ZrBi contact on GaN (000-1) / ML-r2SCAN with HSE06 band edges (remark: this method failed a lab check) / n-SBH: 0.24 eV
HfW2 on Si(111) / ML-r2SCAN with HSE06 band edges (remark: this method failed a lab check) / n-SBH: 0.34 eV
NbPt2 contact on O-terminated diamond (111) / ML-r2SCAN with HSE06 band edges (remark: this method failed a lab check) / n-SBH: 3.74 eV
ScPt3 on InGaAs2(001) / ML-r2SCAN with HSE06 band edges (remark: this method failed a lab check) / n-SBH: -0.08 eV
ZrC contact on Si (111), with In segregation / ML-r2SCAN with HSE06 band edges (remark: this method failed a lab check) / n-SBH: 0.45 eV
LaNi3 on GaN(0001) / ML-r2SCAN with HSE06 band edges (remark: this method failed a lab check) / n-SBH: 0.68 eV
FeB4 on Ga2AsP(001) / ML-r2SCAN with HSE06 band edges (remark: this method failed a lab check) / n-SBH: 1.03 eV
LuB2 on AlP(001) / ML-r2SCAN with HSE06 band edges (remark: this method failed a lab check) / n-SBH: 0.46 eV
MoN contact on Si (110), with Pt segregation / ML-r2SCAN with HSE06 band edges (remark: this method failed a lab check) / n-SBH: 0.51 eV
YRh contact on Si (111) / ML-r2SCAN with HSE06 band edges (remark: this method failed a lab check) / n-SBH: 0.34 eV
PtIn2 on Si(111), with segregated Er / ML-r2SCAN with HSE06 band edges (remark: this method failed a lab check; 4f levels left out) / n-SBH: 0.55 eV
Ni4B3 on GaN(000-1) / ML-r2SCAN with HSE06 band edges (remark: this method failed a lab check) / n-SBH: 0.44 eV
MgIn contact on AlSb (110) / ML-r2SCAN with HSE06 band edges (remark: this method failed a lab check) / n-SBH: 0.95 eV
YGa2 contact on Ge (001) / ML-r2SCAN with HSE06 band edges (remark: this method failed a lab check) / n-SBH: 0.31 eV
HfRh contact on GaN (10-10) / ML-r2SCAN with HSE06 band edges (remark: this method failed a lab check) / n-SBH: 0.65 eV
TaSn2 contact on diamond (001) / ML-r2SCAN with HSE06 band edges (remark: this method failed a lab check) / n-SBH: 4.11 eV
GdSi2 contact on O-terminated diamond (110) / ML-r2SCAN with HSE06 band edges (remark: this method failed a lab check; 4f levels left out) / n-SBH: 2.65 eV
TiB2 contact on AlN (0001) / ML-r2SCAN with HSE06 band edges (remark: this method failed a lab check) / n-SBH: 3.34 eV
ScP contact on diamond (001) / ML-r2SCAN with HSE06 band edges (remark: this method failed a lab check) / n-SBH: 4.19 eV
Mg2Au contact on AlGaN2 (0001) / ML-r2SCAN with HSE06 band edges (remark: this method failed a lab check) / n-SBH: 1.69 eV
MoN contact on Si (001), with P segregation / ML-r2SCAN with HSE06 band edges (remark: this method failed a lab check) / n-SBH: 0.44 eV
Nb3Sb on 3C-SiC(110) / ML-r2SCAN with HSE06 band edges (remark: this method failed a lab check) / n-SBH: 0.40 eV
ReO3 contact on 3C-SiC (001) / ML-r2SCAN with HSE06 band edges (remark: this method failed a lab check) / n-SBH: 0.49 eV
HfGe2 contact on InAlP2 (110) / ML-r2SCAN with HSE06 band edges (remark: this method failed a lab check) / n-SBH: 1.03 eV